Machine-learning estimates, not calculations

B2 HoRh(100) grown on ferroelectric orthorhombic ZrO2(100)
functional: ML-r2SCAN+rVV10
remark: this method failed a lab check: work of separation
work of interfacial separation: 2.05 J/m^2

hexagonal Pt2Ge(10-10) grown on hexagonal CdS(11-20)
functional: ML-r2SCAN+rVV10
remark: this method failed a lab check: work of separation
work of interfacial separation: 1.2 J/m^2

fcc Pd(111) grown on rhombohedral Y2C(0001)
functional: ML-r2SCAN+rVV10
work of interfacial separation: 4.35 J/m^2

tetragonal TiGa3(001) grown on cubic AlP(110)
functional: ML-r2SCAN+rVV10
remark: this method failed a lab check: work of separation
work of interfacial separation: 1.82 J/m^2

bcc Na(100) grown on C15 MgCu2(110)
functional: ML-r2SCAN+rVV10
work of interfacial separation: 1.28 J/m^2

cubic ZrO2(110) grown on half-Heusler VFeSb(110)
functional: ML-r2SCAN+rVV10
work of interfacial separation: 1.73 J/m^2

Li(110)/MoB(110) interface
functional: ML-r2SCAN+rVV10
remark: this method has passed no lab check, and failed one on pairs that react
work of separation (WoS): 2.44 J/m^2

Fm-3m MnSe(100) on P63/mmc SrIn2P2(10-10)
functional: ML-r2SCAN+rVV10
work of interfacial separation: 0.52 J/m^2

rhombohedral Ni3Se2(10-11) grown on cubic YPt3(100)
functional: ML-r2SCAN+rVV10
work of interfacial separation: 2.33 J/m^2

Al(111)/TiN(001) interface
functional: ML-r2SCAN+rVV10
remark: this method has passed no lab check, and failed one on pairs that react
work of separation (WoS): 1.32 J/m^2

cubic CaO(100) grown on cubic MgTe2(100)
functional: ML-r2SCAN+rVV10
work of interfacial separation: 0.39 J/m^2

Ir(001)/AlF3(11−20) interface
functional: ML-r2SCAN+rVV10
remark: this method failed a lab check: a work of adhesion's change between two substrates
work of separation (WoS): 0.32 J/m^2

hexagonal Ti(10-10) grown on cubic ZrRu(100)
functional: ML-r2SCAN+rVV10
work of interfacial separation: 5.62 J/m^2

WC-type MoP(10-11) grown on rhombohedral LaAlO3(10-14)
functional: ML-r2SCAN+rVV10
remark: this method failed a lab check: work of separation
work of interfacial separation: 1.73 J/m^2

rhombohedral Cs2O(0001) grown on cubic Mg2Sn(111)
functional: ML-r2SCAN+rVV10
work of interfacial separation: 0.23 J/m^2

Nb(110) on BaO-ended BaSnO3(001) (cubic perovskite structure)
functional: ML-r2SCAN+rVV10
remark: this method failed a lab check: a work of adhesion's change between two substrates
work of separation (WoS): 1.15 J/m^2

Cmcm ZrSi2(010) on P63/mmc Ti3AlC2(0001)
functional: ML-r2SCAN+rVV10
work of interfacial separation: 5.2 J/m^2

fluorite-type NiSi2(110) grown on SiC(110) [F-43m]
functional: ML-r2SCAN+rVV10
remark: this method failed a lab check: work of separation
work of interfacial separation: 2.54 J/m^2

rock-salt NiO(100) grown on tetragonal K2MgH4(001)
functional: ML-r2SCAN+rVV10
work of interfacial separation: 0.61 J/m^2

Ca(001) on ZrSi2(001) (C49 structure)
functional: ML-r2SCAN+rVV10
remark: this method has passed no lab check, and failed one on pairs that react
work of separation (WoS): 1.62 J/m^2

cubic TiW(111) [bcc (111)] grown on cubic GaAs(110)
functional: ML-r2SCAN+rVV10
remark: this method failed a lab check: work of separation
work of interfacial separation: 2.88 J/m^2

δ-Ni2Si(100) grown on monoclinic NbTe2(10-1)
functional: ML-r2SCAN+rVV10
work of interfacial separation: 1.68 J/m^2

Pm-3m TmMg(100) on I4/mmm In(001)
functional: ML-r2SCAN+rVV10
work of interfacial separation: 2.39 J/m^2

rhombohedral MoB2(10-14) grown on cubic YPt3(111)
functional: ML-r2SCAN+rVV10
work of interfacial separation: 3.52 J/m^2